Surrogate-model predictions

| crystal | space group | case | method | result |
|---|---|---|---|---|
| YF3 | Pnma | Se_F with a neighbouring V_F, q = +2, orthorhombic | ML-r2SCAN | activation energy for migration 1.74 eV |
| SnO2 | P42/mnm | interstitial tungsten diffusion, rutile, charge +2 | estimated HSE06 | hopping barrier for long-range diffusion 1.45 eV |
| LaAlO3 | - | interstitially diffusing Zr with charge +4, rhombohedral | ML-predicted r2SCAN | migration barrier 2.93 eV |
| ZnS | F-43m | -2 state of Se(S) diffusing via V(S), zinc-blende | estimated r2SCAN | migration barrier 2.68 eV |
| TiSi2 | Fddd | Au_Ti with a neighbouring V_Ti, C54 | estimated r2SCAN | energy barrier for diffusion (excluding formation) 4.44 eV |
| zinc-blende GaAs | - | interstitial Hf in charge state +2 | ML-estimated HSE06 | migration barrier 1.77 eV |
| GeO2 | - | mobile interstitial Sr in the +2 charge state, α-quartz | ML-r2SCAN | kinetic barrier to long-range diffusion 0.48 eV |
| zinc-blende BAs | - | Ti interstitial carrying total charge +4 | ML-predicted HSE06 | kinetic barrier to long-range diffusion 2.71 eV |
| LiTaO3 | - | In atom at an interstitial site in the +1 charge state, rhombohedral | surrogate r2SCAN | activation energy for migration 1.18 eV |
| Y2O3 | - | W atom at an interstitial site in charge state 0, bixbyite | estimated r2SCAN | kinetic barrier to long-range diffusion 1.93 eV |
| SiC | F-43m | diffusing P interstitials, q = -1, 3C | ML-predicted r2SCAN | migration barrier 1.61 eV |
| diamond | - | +1 state of vacancy-assisted Re on C sites (with V_C) | ML-predicted HSE06 | diffusion barrier 8.78 eV |
| wurtzite ZnO | - | In(Zn) diffusing via V(Zn) [-1] | estimated r2SCAN | long-range migration barrier 1.2 eV |
| TaC | Fm-3m | vacancy-mediated K_Ta (V_Ta partner), rock-salt | ML-estimated r2SCAN | activation energy for migration 4.6 eV |
| ZnSe | F-43m | vacancy-mediated Ge diffusion, zinc-blende, on Zn's site, paired with a vacancy of Zn, charge 0 | ML-estimated HSE06 | migration energy 1.82 eV |
| Ga2O3 | - | Bi interstitial in the +1 charge state, β-phase | ML-predicted r2SCAN | migration energy 0.92 eV |